# Properties predicted by machine learning for materials that may not exist (not first-principles results)

| Formula | Method | Remark | Elastic modulus (E) [GPa] |
|---|---|---|---|
| amorphous Nb80La20 oxide | ML-r²SCAN+rVV10 | a learned potential made the glass | 70 |
| glassy (HfO2)0.847(Al2O3)0.107(La2O3)0.023(SiO2)0.023 | ML-r²SCAN+rVV10 | a learned potential made the glass | 146 |
| glassy Y0.88Ge0.12O1.233N0.218 | ML-r²SCAN+rVV10 | a learned potential made the glass | 108 |
| amorphous B79Mg21 oxide | ML-r²SCAN+rVV10 | a learned potential made the glass | 53 |
| amorphous Ga38B34Te28 oxide | ML-r²SCAN+rVV10 | a learned potential made the glass | 54 |
| glassy Ti29Ta6Se65 (at.%) | ML-r²SCAN+rVV10 | a learned potential made the glass | 41.5 |
| glassy Si86H10B4 (mass density 1.950 g cm⁻³) | ML-r²SCAN+rVV10 | a learned potential made the glass | 84 |
| glassy Si0.6B0.32Mg0.08O0.704N0.704 | ML-r²SCAN+rVV10 | a learned potential made the glass | 127 |